Estimates from a network trained on simulations for known or invented materials.

Al$_{4}$Nd$_{4}$O$_{11}$ in Pm, no. 6 / ML-r2SCAN and PBEsol / wavenumber of the most intense infrared band 374 1/cm
Ag2Mg2AsO6 in C2/m / ML-DFT (r2SCAN) / bandgap calculated with spin–orbit coupling (SOC) 0.0 eV